Machine-learning estimates, not calculations

{"formula": "Fm-3m Ca(111) on Fm-3m PtSn2(111)", "xc": "ML-predicted r2SCAN+rVV10", "work of separation per unit area [J m-2]": 1.81}
{"formula": "InTe(100)/SnTe(110) junction", "xc": "ML-predicted r2SCAN+rVV10", "remark": "this method failed a lab check: work of separation", "work of separation per unit area [J m-2]": 0.53}
{"formula": "TiAl(101)/YCu5(10-10) junction", "xc": "ML-predicted r2SCAN+rVV10", "work of separation per unit area [J m-2]": 3}
{"formula": "VIr3(111)/trigonal SiO2(01-11) junction", "xc": "ML-predicted r2SCAN+rVV10", "remark": "this method failed a lab check: work of separation", "work of separation per unit area [J m-2]": 2.01}
{"formula": "Ga(010)/anti-CdI2-type Ta2C(0001)", "xc": "ML-predicted r2SCAN+rVV10", "remark": "this method has passed no lab check, and failed one on pairs that react", "interface separation energy [J m-2]": 3.87}
{"formula": "P63/mmc Ti2GaC(0001) on I4/mmm WSi2(001)", "xc": "ML-predicted r2SCAN+rVV10", "work of separation per unit area [J m-2]": 4.68}
{"formula": "Cr(110)/Fe3C(110) junction", "xc": "ML-predicted r2SCAN+rVV10", "work of separation per unit area [J m-2]": 4.38}
{"formula": "Fm-3m CoSi2(111) on Pnma NiSi(001)", "xc": "ML-predicted r2SCAN+rVV10", "work of separation per unit area [J m-2]": 2.93}
{"formula": "I4/mmm Sr3Ti2O7(001) on Pnnm FeP2(101)", "xc": "ML-predicted r2SCAN+rVV10", "work of separation per unit area [J m-2]": 1.17}
{"formula": "cubic La(111)/ThSiO4(100) junction", "xc": "ML-predicted r2SCAN+rVV10", "remark": "this method failed a lab check: work of separation", "work of separation per unit area [J m-2]": 1.47}
{"formula": "Pt(001)/CrB-type YSi(111)", "xc": "ML-predicted r2SCAN+rVV10", "remark": "this method has passed no lab check, and failed one on pairs that react", "interface separation energy [J m-2]": 4.39}
{"formula": "ZrSi2(001)/LuRh2(100) junction", "xc": "ML-predicted r2SCAN+rVV10", "work of separation per unit area [J m-2]": 3.75}